Every entry in this file is a machine-learned estimate of what the listed functional would return, not a calculated or measured result. Some random noise has been added.

For the segregation energy per atom (most stable interface position minus a position inside the semiconductor) for the Mg-on-Si substitution at the junction of Ru and SiGe(110) (remark: an idealized interface), the estimated r2SCAN value is -1.5 eV.
[estimated r2SCAN] The minimum segregation energy (interface minus semiconductor interior, at the most favourable site) for the La/SiGe(110) interface with interstitial Sc (remark: an idealized interface) is -2.24 eV.
We consider NiAl(110) on ζ-Fe2N-type Mo2C(111) with 4.1 atoms/nm² of B trapped beneath the film (remark: not checked against measurements), for which the estimated r2SCAN work of separation (relaxed, with the impurity staying on whichever surface gives the lower energy) is 2.9 J/m2.
The complex binding energy (sum of the two neutral formation energies minus that of the neutral pair) that estimated HSE06 assigns to an extra Co atom between lattice sites and a single Ag interstitial on neighbouring sites in SiGe, ordered as zinc blende (the real alloy is random) is 0.8 eV.
The estimated HSE06 functional places the neutral complex binding energy for the O interstitial as a nearest neighbour of Ca at a site normally held by Ge in Ge at 1.4 eV.
The pairwise binding energy that estimated HSE06 assigns to an empty S lattice site and Re occupying one Zn site side by side in zinc-blende ZnS (remark: all defects neutral) is 1.6 eV.
Result for a pair of adjacent defects in Ge comprising substitutional vanadium and the Cd_Ge substitutional defect, estimated HSE06 level, binding energy (neutral pair relative to its separate neutral parts, positive if bound): 0.9 eV.
Based on estimated HSE06, the neutral-pair binding energy for interstitial Ru paired with C occupying one O site at nearest-neighbour distance in La2O3 (P-3m1) is estimated at 4.5 eV.
Entry for an interstitial Ti atom and an extra Sc atom between lattice sites side by side in Si: estimated HSE06 pairing energy (isolated neutral defects minus neutral pair, positive if bound) = about 1.31 eV.
System: the Gd3Si5 (AlB2 type with ordered vacancies)/Ge(111) heterointerface hosting C substituting for Ge (remark: an idealized interface); functional: estimated r2SCAN; segregation energy per dopant atom: -0.50 eV.
The estimated r2SCAN prediction for the relaxed adhesion energy (work per area to split the interface, minimized over which surface keeps the impurity) of Ga(010) on CaTiO3(001) (orthorhombic perovskite structure) with Mn at a dose of 6.4e14 cm^-2 where the two meet (remark: not checked against measurements) is 0.95 J/m².
